# Values estimated by a neural network for real and hypothetical materials (not first-principles results)

ML-r2SCAN with HSE06 band edges run on nickel(II) aluminate spinel, aluminum self-interstitial (remark: further charges may be stable) finished: (+/0) CTL above the VBM = 4.5 eV
ML-r2SCAN with HSE06 band edges run on ordered In0.5Al0.5P in #160, phosphorus-on-indium antisite defect (remark: further charges may be stable) finished: (+/0) CTL above the VBM = 1.2 eV
ML-r2SCAN with HSE06 band edges run on ordered Zn0.25Mg0.75Se in #215, selenium-on-zinc antisite defect (remark: further charges may be stable) finished: (+/0) CTL above the VBM = 0.9 eV
ML-HSE06 run on Na2SnGaTe2Se2 in C2, Ni on Na's site (remark: further charges may be stable) finished: (+/0) CTL above the VBM = 0.6 eV
ML-r2SCAN with HSE06 band edges run on HoCuO2 in P63/mmc, Mg on Cu's site (remark: further charges may be stable; 4f levels left out) finished: (+/0) CTL above the VBM = 2.5 eV
ML-r²SCAN run on elemental silicon (Si) in #227, manganese interstitial (remark: further charges may be stable) finished: (+/0) CTL above the VBM = 0.7 eV
ML-HSE06 run on gallium orthoniobate (GaNbO4) in #12, substitutional selenium impurity at the oxygen site (remark: further charges may be stable) finished: (+/0) CTL above the VBM = 2.0 eV
ML-r2SCAN with HSE06 band edges run on CsLiHfTe3 in #84, substitutional magnesium impurity at the cesium site (remark: further charges may be stable) finished: (+/0) CTL above the VBM = 1.2 eV
ML-PBE0 run on c-boron nitride, substitutional sulfur impurity at the nitrogen site (remark: further charges may be stable) finished: (+/0) CTL above the VBM = 5.7 eV
ML-DD-RSH-CAM run on ordered In0.5Al0.5N in #122, vacant nitrogen site (remark: further charges may be stable) finished: (+/0) CTL above the VBM = 2.9 eV
ML-HSE06 run on calcium titanium sulfide (CaTiS3) in #62, titanium-on-calcium antisite defect (remark: further charges may be stable) finished: (+/0) CTL above the VBM = 1.1 eV
ML-r2SCAN with HSE06 band edges run on CaCuP in #194, substitutional neodymium impurity at the calcium site (remark: further charges may be stable; 4f levels left out) finished: (+/0) CTL above the VBM = 0.3 eV
ML-HSE06 run on Rb4ThMo4O16 in #15, substitutional niobium impurity at the thorium site (remark: further charges may be stable) finished: (+/0) CTL above the VBM = 3.5 eV
ML-r2SCAN with HSE06 band edges run on MgC2O5 in #63, substitutional fluorine impurity at the oxygen site (remark: further charges may be stable) finished: (+/0) CTL above the VBM = 3.6 eV
ML-HSE06 run on ScO(IO3) in #29, oxygen self-interstitial (remark: further charges may be stable) finished: (+/0) CTL above the VBM = 1.3 eV
ML-r2SCAN+rVV10 with HSE06 band edges run on Rb2Pd3S4 in #70, vacant palladium site (remark: further charges may be stable) finished: (+/0) CTL above the VBM = 0.4 eV
ML-HSE06 run on Cu2S in P43212, Mg on Cu's site (remark: further charges may be stable) finished: (+/0) CTL above the VBM = 1.7 eV
ML-r2SCAN with HSE06 band edges run on Ag2VO2(AsO4) in #2, substitutional chlorine impurity at the oxygen site (remark: further charges may be stable) finished: (+/0) CTL above the VBM = 1.7 eV
ML-r2SCAN with HSE06 band edges run on magnesium gallium oxide (MgGa2O4) in #74, substitutional chlorine impurity at the oxygen site (remark: further charges may be stable) finished: (+/0) CTL above the VBM = 4.5 eV
ML-DD-RSH-CAM run on GeO in Pca21, N on O's site (remark: further charges may be stable) finished: (+/0) CTL above the VBM = 0.3 eV
ML-HSE06 run on BaO2 in I4/mmm, Au on O's site (remark: further charges may be stable) finished: (+/0) CTL above the VBM = 1.5 eV
ML-r2SCAN+rVV10 with HSE06 band edges run on ordered ZnTe0.5Se0.5 in #156, substitutional indium impurity at the zinc site (remark: further charges may be stable) finished: (+/0) CTL above the VBM = 1.4 eV
ML-HSE06 run on CaBeS2 in Pna21, interstitial S (remark: further charges may be stable) finished: (+/0) CTL above the VBM = 0.6 eV
ML-r2SCAN with HSE06 band edges run on Mg6SeS5 in #12, substitutional cobalt impurity at the magnesium site (remark: further charges may be stable) finished: (+/0) CTL above the VBM = 0.6 eV
ML-r2SCAN+rVV10 with HSE06 band edges run on magnesium thioaluminate (MgAl2S4) in #123, magnesium-on-aluminum antisite defect (remark: further charges may be stable) finished: (+/0) CTL above the VBM = 0.4 eV
ML-HSE06 run on Sr3SiO in #74, vacant silicon site (remark: further charges may be stable) finished: (+/0) CTL above the VBM = 0.6 eV
ML-r2SCAN+rVV10 with HSE06 band edges run on ordered Ga0.5Al0.5Sb in #122, antimony self-interstitial (remark: further charges may be stable) finished: (+/0) CTL above the VBM = 0.4 eV
ML-r2SCAN with HSE06 band edges run on Ag2HfTe3 in #12, hydrogen interstitial (remark: further charges may be stable) finished: (+/0) CTL above the VBM = 0.4 eV
ML-HSE06 run on hafnium molybdate (HfMo2O8) in #15, substitutional vanadium impurity at the hafnium site (remark: further charges may be stable) finished: (+/0) CTL above the VBM = 1.8 eV
ML-DD-RSH-CAM run on NaCuRbGaTe4 in #82, substitutional terbium impurity at the sodium site (remark: further charges may be stable; 4f levels left out) finished: (+/0) CTL above the VBM = 1.2 eV
ML-HSE06 run on high-barium disilicate, substitutional chlorine impurity at the oxygen site (remark: further charges may be stable) finished: (+/0) CTL above the VBM = 5.1 eV
ML-HSE06 run on iron diarsenide (FeAs2) in #14, hydrogen interstitial (remark: further charges may be stable) finished: (+/0) CTL above the VBM = 0.9 eV